Output of a DFT surrogate for known or invented materials:

- AgCu$_3$Ta$_4$O$_{12}$ [#5]: ML-evGW0 estimated band-gap energy 2.50 eV
- Mg3Cr3Sn3Te12Pd5 [P31m]: ML-r2SCAN meta-GGA intraband plasma frequency 1.69 eV
- SiCNH glass (atomic ratio Si:C:N:H = 54:19:12:15, 2.335 g/cm3): ML-r²SCAN+rVV10 (remark: a learned potential made the glass) Young's modulus 138 GPa
- LiRhO$_2$ [#97]: ML-r2SCAN meta-GGA static dielectric constant κ 14.8
- Sn$_4$AsO$_3$ [#166]: ML-DFT (PBEsol) shear modulus 19.6 GPa
- Ta$_3$Ti/amorphous SiO$_2$: ML-r2SCAN meta-GGA (remark: a learned potential made the glass) work per unit area to separate the interface without relaxation 2.92 J m⁻²
- Ni$_3$Ir [#65]: ML-r2SCAN meta-GGA shear modulus 118 GPa
- NaMoO$_2$ (1 1 0) surface [#2], from the bulk band edges: ML-HSE06 hybrid DFT ionization energy 3.20 eV
- interface between amorphous P$_{0.8}$Y$_{0.2}$O$_{2.3}$ and Si: ML-r²SCAN with hybrid band edges (remark: a learned potential made the glass; this method failed a lab check) band offset CBM(P$_{0.8}$Y$_{0.2}$O$_{2.3}$) − CBM(Si) 3.80 eV
- Fe(NO$_3$)$_2$ [#14], Fe interstitial migration, ion charge: 2, path: the easiest: ML-r²SCAN on a learned potential's paths E$_{mig}$ 1.29 eV
- interface of La$_{0.5}$Bi$_{0.5}$Al$_{0.75}$Sc$_{0.25}$O$_3$ with NaSbO$_3$, pseudomorphic on LSAT(001): an ML model of a dielectric-dependent hybrid + SOC (remark: this method failed a lab check) band offset VBM(La$_{0.5}$Bi$_{0.5}$Al$_{0.75}$Sc$_{0.25}$O$_3$) − VBM(NaSbO$_3$) 1.24 eV
- Na$_4$SPo$_2$Cl$_2$ [#65]: ML-r2SCAN meta-GGA ion-clamped dielectric constant (r²SCAN) 5.57
- RbAlO$_2$ (1 0 0) surface [#92]: ML-r2SCAN meta-GGA ionization energy 3.87 eV
- Ba$_2$Li$_2$Mg$_2$SiTeSe$_2$ [#164]: ML-r2SCAN meta-GGA shear modulus 28.3 GPa
- Ge–Si–As–Te–Se glass (13 at.% Ge, 6 at.% Si, 22 at.% As, 27 at.% Te and 32 at.% Se): ML-r²SCAN+D3 (remark: a learned potential made the glass) formation energy E$_f$ -0.04 eV/atom
- Sr$_3$Al$_2$Se$_6$ (0 0 1) surface [#139]: ML-r²SCAN+rVV10 ionization energy 4.55 eV